## CaCoB14 (space group Imma)
ML-HSE06 results
estimated band gap: 0.97 eV

## Ba₄Pb₂Ga₃Ta₃O₁₈ (space group Imm2, #44), lanthanum substitutional on barium
an ML model of the study of a defect (r²SCAN, against HSE06's band edges, with one trapped carrier's self-interaction removed) results
remark: further charges may be stable
ΔEf of the defect at midgap under optimal growth conditions for its formation: -0.20 eV

## barium samarium indium sulfide (BaSm₂In₂S₇) (space group Pbam, #55)
ML-r²SCAN results
hole effective mass: 1.17 m₀

## KInSiS₄(011) slab (space group Cmcm, #63)
an ML model of the study of adsorption in HSE06+D4 (starting from r²SCAN+rVV10's structures) results
adsorption energy of sulfur from HSE06 with the D4 dispersion correction: 0.56 eV